Learned estimates of DFT results for possibly hypothetical materials (not first-principles results).

VMgCsO4 (#62), neutral O vacancy, O-rich; ML-r2SCAN; formation energy: 5.5 eV
Nb5Ti3Ra2O13 (#123), neutral O vacancy, O-rich; ML-r2SCAN; formation energy: 5.9 eV